Properties predicted by machine learning for known or invented materials (not calculations).

ScCo7 (space group Fm-3m), (211) surface
functional: ML-r2SCAN meta-GGA
specific surface energy: 2.16 J/m²

YSc3Bi2O9 (space group P3m1)
functional: ML-r2SCAN meta-GGA
hole effective mass mp*: 3.03 m0

tetragonal La16Sc8Sn3 (space group I-42m, no. 121)
functional: ML-r2SCAN meta-GGA
bulk modulus K: 35.7 GPa

SrCaAu2 (space group P4/mmm)
functional: ML-r²SCAN+D4
E_f: -0.79 eV/atom

Fe4GeP3 (space group Pm)
functional: ML-DFT (PBEsol)
electrical resistivity at 300 K: 63 μΩ·cm

orthorhombic ordered Ca0.75Ba0.25O (space group Pmn21, no. 31)
functional: ML-r2SCAN meta-GGA
hole effective mass mp*: 2.55 m0

tetragonal HgSnAs2 (space group I-42d, no. 122), Hg diffusing interstitially, ion charge: 2, path: the easiest
functional: ML-r²SCAN on a learned potential's paths
activation barrier for hopping: 0.53 eV

Si35.5Zn1.9O41.9N20.7 glass
functional: ML-r²SCAN+rVV10
remark: a learned potential made the glass
Young modulus: 120 GPa

cubic Li6Pr2Al5Ga4 (space group Fm-3m, no. 225)
functional: ML-r2SCAN meta-GGA
electrical resistivity at 300 K: 33.0 μΩ·cm

As2TeSeI2 (space group Pm)
functional: ML-r²SCAN+rVV10
effective mass of electrons: 0.28 m0

PbHfO3/KNbO3 on Ba0.5Pb0.5TiO3(001)
functional: an ML model of a dielectric-dependent hybrid + SOC
remark: this method failed a lab check
conduction band discontinuity ΔEc (positive if higher in KNbO3): -0.97 eV

Ta(110) on SrMoO4(112) (scheelite structure)
functional: ML-r²SCAN+rVV10 with HSE06 band edges
φBn: 0.74 eV

CuPdSi (space group P-62m), (11-21) surface
functional: ML-r2SCAN meta-GGA
r²SCAN adsorption energy of CO: -0.92 eV

rhombohedral CdInPSe (space group R3m, no. 160), F replacing Se (F_Se)
functional: ML-HSE06 hybrid DFT
remark: further charges may be stable
(+1/0) thermodynamic transition level above the valence band edge: 1.33 eV

TiMn3RuP4 (space group Pnma)
functional: ML-r²SCAN+rVV10
E_f: -0.74 eV/atom

monoclinic Ni8Ir2Si (space group C2/m, no. 12)
functional: ML-r2SCAN meta-GGA
bulk modulus K: 245 GPa

bct In, dilute Ti impurity
functional: ML-r2SCAN meta-GGA
heat of solution ΔH_sol from the pure element: 0.28 eV

Imm2 SrSi6N8(100) on P42/nmc HfO2(101)
functional: ML-r²SCAN+rVV10 with HSE06 band edges
valence band discontinuity ΔEv (positive if higher in SrSi6N8): 1.68 eV

Sr2Y3In3Te8 (space group R-3m), temperature: 300
functional: ML-r2SCAN meta-GGA
isotope-pure κph at T = 300 K, averaged over directions (BTE, r2SCAN): 1.16 W/m·K

monolayer SnS2 on VSe2
functional: ML-r²SCAN+rVV10
unrelaxed interfacial cleavage energy: 0.24 J/m²

triclinic ordered Ba0.5Ca0.5N2O6 (space group P-1, no. 2)
functional: ML-r2SCAN meta-GGA
remark: without LO-TO splitting
highest optical phonon frequency at Γ: 1515 cm^-1

KxAg1−xTaO3 (x = 0.5)/Ba0.5Pb0.5Hf0.75Ti0.25O3 heterostructure, coherently strained to (001)-oriented PrScO3
functional: an ML model of a dielectric-dependent hybrid + SOC
remark: this method failed a lab check
conduction band discontinuity ΔEc (positive if higher in Ba0.5Pb0.5Hf0.75Ti0.25O3): 0.52 eV

orthorhombic NaCaBrF4 (space group Pnma, no. 62)
functional: ML-HSEsol
remark: without LO-TO splitting
highest optical phonon frequency at Γ: 484 cm^-1

O4NiSi7 (space group P-1)
functional: ML-r2SCAN meta-GGA
G: 54 GPa